Surrogate-model predictions

[estimated HSE06] 4H-SiC [P63mc], substitutional Pt on the C sublattice next to interstitial H: binding energy (attraction positive) for Pt_C(+1) + H_i(+1) → Pt_C–H_i(+2) = 0.61 eV
[ML-predicted HSE06] rutile GeO2, C atom occupying an O site next to Ti at a Ge site: complex binding energy for total charge -1 = -0.35 eV
[estimated HSE06] wurtzite GaN [P63mc], Fe on Ga's site next to interstitial vanadium (V, which isn't a vacancy): complex binding energy for neutral defects (isolated defects minus complex) = 1.85 eV
[surrogate r2SCAN] AlAs [F-43m], Ni_int [+2], zinc-blende: migration barrier = 0.67 eV
[ML-predicted hybrid DFT (HSE06)] alpha-quartz silicon(IV) oxide, pair made of vanadium at an interstitial site and substitutional Al on the Si site: complex binding energy for (Al_Si–vanadium_i) (q = -1) from Al_Si (q = -1) + vanadium_i (q = 0) (energy cost of separating the pair) = 0.33 eV
[ML-HSE06] cubic BAs, nearest-neighbor pair of Hf substituting for B and As at a B site (remark: shallow levels aren't counted): +1/0 level, VBM-referenced = 1.81 eV
[surrogate HSE06] bixbyite Y2O3, nearest-neighbor pair of As in place of one O atom and Ag in place of one Y atom: pair binding energy for a Fermi level at mid-gap = 1.37 eV
[surrogate HSE06] zinc-blende ZnS, 0 state of the Hf_Zn-V_Zn pair: diffusion barrier = 1.65 eV
[ML-HSE06] α-Al2O3, As on Al's site next to interstitial C: energy gain upon As_Al(+2) + C_i(+4) → As_Al–C_i(+6) = -3.01 eV
[surrogate r2SCAN] ZrO2 [P21/c], Zn hopping via vacancies, monoclinic, on Zr's site, paired with a vacancy of Zr, charge -4: rate-limiting migration barrier = 2.63 eV
[ML-estimated HSE06] zinc-blende GaAs, Te at a site normally held by As and one Br atom in place of a host As atom side by side: pair binding energy (Br_As(0) + Te_As(+1) → Br_As–Te_As(+1)) = 0.14 eV
[ML-predicted HSE06] bixbyite In2O3, Si on In's site next to interstitial C (remark: shallow levels aren't counted): ε(+5/+3) referenced to the valence band edge = 1.17 eV
[ML-estimated HSE06] 3C-GaP, Li on Ga's site next to a vacancy of P: binding energy for Li_Ga(-2) + v_P(0) → Li_Ga–v_P(-2) = 1.1 eV
[ML-estimated HSE06] wurtzite AlN, Ba on the Al site paired with Fe substituting for Al: binding energy of the neutral pair = 0.54 eV
[ML-predicted HSE06] germanium, Pt on Ge's site next to Zn on Ge's site (remark: shallow levels aren't counted): ε(0/-1) above the valence band maximum = 0.15 eV
[ML-HSE06] monoclinic Ga2O3, substitutional Zn on the Ga site with interstitial Fe as its nearest neighbour: binding energy (positive if they attract) (Zn_Ga(-1) + Fe_i(+2) → Zn_Ga–Fe_i(+1)) = 1.25 eV
[ML-predicted HSE06] bulk 2H-WS2, La on W's site next to interstitial C: neutral binding energy = 2.39 eV
[ML-predicted r2SCAN] HfO2 [Pca21], -2 state of Hf-site Ni with an adjacent Hf vacancy, polar orthorhombic: long-range migration barrier = 2.8 eV
[surrogate HSE06] sphalerite ZnTe, Be in place of one Zn atom paired with a Re atom occupying a Zn site: neutral-state association energy = 0.1 eV
[ML-HSE06] cubic BN, vacancy on the N sublattice and Sr occupying one B site on neighbouring sites (remark: shallow levels aren't counted): ε(+1/0) referenced to the valence band edge = 1.8 eV
[estimated HSE06] wurtzite ZnO, O_Zn substitution next to yttrium on the zinc site (remark: shallow levels aren't counted): +3/+2 charge-state transition energy above the VBM = 0.32 eV
[ML-HSE06] sinoite (Si2N2O), Ag_Si-Al_Si pair (remark: shallow levels aren't counted): transition level above valence band (-2/-3) = 3.26 eV
[ML-predicted HSE06] rhombohedral LaAlO3 [R-3c], Br_O substitutional defect adjacent to interstitial C (remark: shallow levels aren't counted): thermodynamic charge transition level (+5/+2) from the valence band = 2.2 eV
[ML-estimated HSE06] anatase TiO2, Cu_i-Cu_i pair: binding energy at E_F = mid-gap = -0.19 eV